Rough figures, taken from calculations and perturbed at random

- Cu (space group Fm-3m), vanadium migration by the vacancy mechanism, fcc, on Cu's site, paired with a vacancy of Cu: approximate r²SCAN migration barrier in all three dimensions 0.09 eV
- corundum Al<sub>2</sub>O<sub>3</sub>, interstitial magnesium diffusion, +2 charge state: approximate r²SCAN migration barrier in all three dimensions 2.37 eV
- zincblende AlAs, tellurium–vacancy pair moving on the arsenic sublattice, +2 charge state: approximate r²SCAN (remark: The guest and the vacancy have formal charges of one sign, so they may repel, and be kept together only by the definition) migration barrier in all three dimensions 3.65 eV
- GeO2 (space group P42/mnm), W migration by the interstitial mechanism, rutile, charge +3, unpaired electrons: 1: approximate r²SCAN [0 0 1] migration barrier 2.24 eV
- wurtzite GaN, interstitial gold diffusion, +1 charge state: approximate HSE06 barrier to migration along the (0 0 1) plane 0.97 eV
- rhombohedral YOF, interstitial molybdenum diffusion, +2 charge state: approximate r²SCAN (remark: In r2SCAN the search met a form with two or more host atoms on other elements' sites, 3.9 eV under the path's top; The program warned of excitonic_instability at the lowest form or on the highest hop, so an electronic state may not be the lowest) barrier to migration along the (0 0 1) plane 5.26 eV
- wurtzite AlN, interstitial tin diffusion, +4 charge state: approximate r²SCAN (remark: r2SCAN's barrier changed by -0.40 eV from the smaller supercell to the larger, so it may not be converged in the cell's size; In r2SCAN a form with the displaced host atom further from the guest, or the host further rearranged, lies up to 0.5 eV below the lowest compact form) barrier to migration along the (0 0 1) plane 2.85 eV
- β-Si<sub>3</sub>N<sub>4</sub>, interstitial magnesium diffusion, +2 charge state: approximate HSE06 [0 0 1] migration barrier 0.33 eV